# Approximate values from a learned model for known or invented materials (not calculations)

When FeNaLiO4 in Cmcm, orthorhombic is calculated with ML-DFT (r2SCAN), the elastic modulus c13 is 33 GPa. When Ti2CuGe in Cmcm is calculated with ML-DFT (r2SCAN), the elastic modulus c13 is 105 GPa. When Ga9Ti2 in P21/c, monoclinic is calculated with ML-DFT (r2SCAN), the elastic modulus c13 is 54 GPa. We ran ML-DFT (r2SCAN) on Zn2Ni5 in Ibam, orthorhombic and found that its elastic modulus c13 is 128 GPa.